Estimates, from a fitted model

For each compound: ML-estimated mean atomic volume [Å³]; ML-estimated formation enthalpy [eV/atom]; ML-estimated thermal conductivity [W/(m K)]; ML-estimated Debye temperature [K]; ML-estimated shear modulus [GPa]
orthorhombic Ag2CoI4 (No. 62) 33.4, -0.31, 0.49, 110, 7.0
As2GaNa5O17Si4 13.15, -2.5, 2.0, 450, 29.6
hexagonal Co6Ge6Ti (No. 191) 12.93, -0.30, 15, 490, 104
AlBa2BiSe5 29.6, -1.4, 0.48, 190, 20.7
Ca2MgAsP 24.3, -1.2, 2.2, 370, 34.3
AsCoNaO4 13.01, -1.7, 2.8, 380, 30.1
KRb2PF6 19.04, -2.8, 0.79, 170, 6.6
Ag4Br5H6Li6NO2 15.93, -1.0, 0.64, 200, 10.6
CO8S2Sc 13.73, -2.0, 3.3, 360, 18.4
As2S6Ta 22.9, -0.48, 2.1, 200, 13.4
Al6Ga4Gd2Pt 18.74, -0.54, 20, 340, 50
SrGdB7Se6S7 21.7, -0.77, 1.8, 240, 14.7
Ag3F12Fe2Li3 12.26, -2.3, 1.3, 300, 19.5
La2MnO4 14.50, -3.3, 2.6, 380, 57
As4Ga3Na3 22.8, -0.50, 2.4, 250, 19.7
Br2CdGe4H4N2 18.10, -0.33, 1.4, 200, 12.2